Compound & Functional & Remark & Effective workfunction Φ_eff [eV] \\
\hline
a-ZrO2 with a largely disordered NiSr metal gate, with 2 interfacial O atoms per nm² & ML-r2SCAN & a learned potential made the glass; this method failed a lab check & 3.48 \\
Tl3Sn on amorphous SiO2 & ML-r2SCAN & a learned potential made the glass; this method failed a lab check & 3.77 \\
Ti3Au on amorphous ZrO2 & ML-r2SCAN & a learned potential made the glass; this method failed a lab check & 3.80 \\
a-HfO2 with a crystalline MoNbC2 metal gate, with 2 interfacial O atoms per nm² & ML-r2SCAN & a learned potential made the glass; this method failed a lab check & 5.24 \\
crystalline Hf3VN4 on amorphous HfSiO4 with 2 O/nm² between them & ML-r2SCAN & a learned potential made the glass; this method failed a lab check & 4.12 \\
a-HfSiO4 with a crystalline NbAlN2 metal gate, with 7 interfacial O atoms per nm² & ML-r2SCAN & a learned potential made the glass; this method failed a lab check & 4.99 \\
a-HfO2 with a PdSi metal gate & ML-r2SCAN & a learned potential made the glass; this method failed a lab check & 4.01 \\
a-HfSiO4 with a Nb3Si metal gate & ML-r2SCAN & a learned potential made the glass; this method failed a lab check & 4.11 \\
a-HfO2 with a crystalline W3MoC4 metal gate, with 4.5 interfacial O atoms per nm² & ML-r2SCAN & a learned potential made the glass; this method failed a lab check & 5.22 \\
a-HfO2 with a SnSr metal gate & ML-r2SCAN & a learned potential made the glass; this method failed a lab check & 3.28 \\
a-SiO2 with a Ba3Bi metal gate & ML-r2SCAN & a learned potential made the glass; this method failed a lab check & 2.79 \\
a-Al2O3 with a BaY metal gate & ML-r2SCAN & a learned potential made the glass; this method failed a lab check & 3.25 \\
a-ZrO2 with a Ga3W metal gate & ML-r2SCAN & a learned potential made the glass; this method failed a lab check & 3.97 \\
a-ZrO2 with a W3Be metal gate, with 4.5 interfacial O atoms per nm² & ML-r2SCAN & a learned potential made the glass; this method failed a lab check & 4.16 \\
a-Al2O3 with an AuW metal gate & ML-r2SCAN & a learned potential made the glass; this method failed a lab check & 4.56 \\
W3Nb on amorphous SiO2 & ML-r2SCAN & a learned potential made the glass; this method failed a lab check & 4.03 \\
a-SiO2 with a largely disordered PbRh metal gate & ML-r2SCAN & a learned potential made the glass; this method failed a lab check & 3.97 \\
a-ZrO2 with an AlTl metal gate & ML-r2SCAN & a learned potential made the glass; this method failed a lab check & 3.65 \\
a-Al2O3 with a crystalline Ta3NbC4 metal gate & ML-r2SCAN & a learned potential made the glass; this method failed a lab check & 3.88 \\
crystalline NbTaC2 on amorphous HfO2 & ML-r2SCAN & a learned potential made the glass; this method failed a lab check & 4.00 \\
a-ZrO2 with a Ga3Y metal gate, with 2 interfacial O atoms per nm² & ML-r2SCAN & a learned potential made the glass; this method failed a lab check & 3.77 \\
a-HfO2 with a FeMo metal gate & ML-r2SCAN & a learned potential made the glass; this method failed a lab check & 3.96 \\
a-HfO2 with a CoSc metal gate, with 7 interfacial O atoms per nm² & ML-r2SCAN & a learned potential made the glass; this method failed a lab check & 3.59 \\
a-ZrO2 with a Sn3Tc metal gate & ML-r2SCAN & a learned potential made the glass; this method failed a lab check & 4.23 \\